Neural-network predictions for materials that may not exist (not calculations)

Q: What does ML-r2SCAN give for Y3AuPt2In2Sn in Amm2, orthorhombic?
A: The bulk modulus is 106 GPa.

Task: estimate the ML-r2SCAN result for Y2PtCuGa4 in Amm2, orthorhombic.
Answer: shear modulus μ 63 GPa

Q: What does ML-r2SCAN give for Ni9Ge2SbAs3(0001) in P-3m1, trigonal?
A: The work function Φ is 4.80 eV.

Task: estimate the ML-r2SCAN result for LiBaAsO4 in P63, hexagonal.
Answer: electronic dielectric constant 2.89